ML estimates for materials that may not exist (not simulated directly)

With ML-r²SCAN, we obtain for Co2B2Mo2Pd3 in No. 119 a lowest principal unscreened plasma frequency of 2.17 eV. Calculations on Ru3NiGa9AlSr2 in No. 8 with ML-r²SCAN yield a lowest principal unscreened plasma frequency of 2.36 eV. With ML-r²SCAN, we obtain for InAu8Si2 in No. 12 a lowest principal unscreened plasma frequency of 4.60 eV. With ML-r²SCAN, we obtain for Zn2AgCu2 in No. 12 a lowest principal unscreened plasma frequency of 8.41 eV. Calculations on Au17Al2TiZr2 in No. 139 with ML-r²SCAN yield a lowest principal unscreened plasma frequency of 2.79 eV. With ML-r²SCAN, we obtain for Ca3IrAl in Cmcm a lowest principal unscreened plasma frequency of 2.51 eV. With ML-r²SCAN, we obtain for Zn2MoTi3 in No. 189 a lowest principal unscreened plasma frequency of 2.39 eV. With ML-r²SCAN, we obtain for In2Cu5Fe in No. 123 a lowest principal unscreened plasma frequency of 6.26 eV. With ML-r²SCAN, we obtain for Cu2LaSi2 in No. 139 a lowest principal unscreened plasma frequency of 4.76 eV. Calculations on La7H8SBr2Cl3 in No. 47 with ML-r2SCAN+rVV10 yield a lowest principal unscreened plasma frequency of 0.75 eV. Calculations on PtSc2CaSb in No. 129 with ML-r²SCAN yield a lowest principal unscreened plasma frequency of 1.10 eV. With ML-r²SCAN, we obtain for Sn14Fe in No. 136 a lowest principal unscreened plasma frequency of 3.87 eV.